Machine-learning estimates, not calculations

1. Ni3Si(100) [Pm-3m] covered by Ni(110) [Fm-3m]: ML-predicted r2SCAN+rVV10 work of separation per unit area 4.7 J/m2
2. Hf3AlN(010) [Cmcm] covered by V2C(010) [Pbcn]: ML-predicted r2SCAN+rVV10 work of separation per unit area 4.2 J/m2
3. Fm-3m NiO(100) on Pm-3m CsBr(110): ML-predicted r2SCAN+rVV10 work of separation per unit area 0.4 J/m2
4. P-3m1 Sb2Te(0001) on Fm-3m SnTe(111): ML-predicted r2SCAN+rVV10 (remark: this method failed a lab check: work of separation) work of separation per unit area 0.5 J/m2
5. K2PtS2(011) [Immm] covered by Ti3SiC2(0001) [P63/mmc]: ML-predicted r2SCAN+rVV10 (remark: this method failed a lab check: work of separation) work of separation per unit area 2.2 J/m2
6. SrAl4O7(110) [C2/c] covered by Li(110) [Im-3m]: ML-predicted r2SCAN+rVV10 (remark: this method failed a lab check: work of separation) work of separation per unit area 1.8 J/m2
7. TiO(201) [C2/m] covered by Al(110) [Fm-3m]: ML-predicted r2SCAN+rVV10 work of separation per unit area 1.9 J/m2
8. LiAlGe(110) [F-43m] covered by SiC(110) [F-43m]: ML-predicted r2SCAN+rVV10 work of separation per unit area 2.4 J/m2